# Approximate values from a learned model for real and hypothetical materials

Crystal, Symmetry, System, Functional, Remark, Result
Ge2SbTe4, No. 12, -, ML-r2SCAN+rVV10, -, electronic density of states at the Fermi level N(E_F) 0.376 per eV per atom
GeSe2 (germanium diselenide), No. 137, Te atom occupying a Ge lattice site, ML-r2SCAN+rVV10 with HSE06 band edges, further charges may be stable, (0/-) charge transition level below the CBM 0.42 eV